A machine-learned model estimated all of the following values to approximate the stated functional; they are not calculations or measurements. Some random noise has been added.

Entry for a defect pair of the platinum interstitial and a tin atom occupying a tungsten lattice site in 2H-tungsten(IV) selenide: surrogate HSE06 hybrid DFT E_bind for neutral pair from neutral constituents (positive if bound) = about 1.32 eV.
System: a complex of a Cl-for-As substitution and a Zr-for-Al substitution in Al1 As1; functional: surrogate HSE06 hybrid DFT; E<sub>bind</sub> (> 0 is attractive) for neutral defects: 0.6 eV.
For a pair made of interstitial Al and interstitial B in gallium(III) phosphide, the surrogate HSE06 hybrid DFT Eb for neutral defects (positive = bound) is 1.94 eV.
Modelling the V_{O}–Zr_{i} pair in tetragonal SnO with surrogate HSE06 hybrid DFT, one finds that the pairing energy (neutral defects, positive = bound) is 0.0 eV.
Result for an As–Mn defect pair (As_{O}–Mn_{i}) in rutile germanium(IV) oxide (P42/mnm, #136), surrogate HSE06 hybrid DFT level, pairing energy for neutral pair from neutral constituents (positive means attraction): about 2.29 eV.
We consider a V_Te-V_Te pair in zincblende zinc telluride, for which the surrogate HSE06 hybrid DFT binding energy Eb (isolated defects minus complex) for neutral pair from neutral constituents is 1.34 eV.
With exchange and correlation described by surrogate HSE06 hybrid DFT, the binding energy E<sub>b</sub> for neutral pair from neutral constituents (> 0 is attractive) for a vacancy of O next to Mg on Ti's site in rutile TiO2 (P42/mnm) is 3.6 eV.
The entry for the Na_Zr–F_O center in baddeleyite (zirconia) records the surrogate HSE06 hybrid DFT complex binding energy (> 0 is attractive) for neutral defects as about 5.3 eV.
For the complex binding energy (sum of the two neutral formation energies minus that of the neutral pair) of a complex of tellurium on the Se sublattice and the fluorine-on-Se substitution at nearest-neighbour separation in 1L-MoSe<sub>2</sub>, surrogate HSE06 hybrid DFT yields 0.34 eV.
The surrogate HSE06 hybrid DFT data give the binding energy (positive if they attract) (between neutral defects) for the Br-Mn pair (Br_C–Mn_i) in 3C-carborundum as 0.8 eV.
Within surrogate HSE06 hybrid DFT, the E_bind (neutral defects, isolated defects minus complex) for Ca_Si–S_i in 3C-SiC (F-43m) comes to about 2.1 eV.
In surrogate HSE06 hybrid DFT, the binding energy (positive if they attract) (between neutral defects) associated with Au on N's site next to Cu on N's site in Si2N2O (Cmc21) is 1.3 eV.
With exchange and correlation described by surrogate HSE06 hybrid DFT, the defect-pair binding energy for a vacancy on the S sublattice and an extra scandium atom on the monolayer in adjacent positions in the 1L-MoS<sub>2</sub> lattice (remark: all defects neutral) is 3.5 eV.
Modelling the Mn-Bi pair (Mn_i–Bi_O) in B4 zinc oxide with surrogate HSE06 hybrid DFT, one finds that the association energy (positive = bound) for neutral pair from neutral constituents is about 2.2 eV.
The surrogate HSE06 hybrid DFT data give the E_b for neutral defects (> 0 is attractive) for the (Nb_{i}–H_{N}) defect complex in wurtzite AlN as about 3.02 eV.
[surrogate HSE06 hybrid DFT] The association energy (neutral pair from neutral constituents, positive = bound) for the Cu–Ta complex (Cuᵢ–Ta_Sn) in tetragonal tin(II) oxide is 0.8 eV.
With exchange and correlation described by surrogate HSE06 hybrid DFT, the binding energy (positive if they attract) (between neutral defects) for a vacancy of Ti next to interstitial Sc in rutile TiO2 (P42/mnm) is about 8.5 eV.
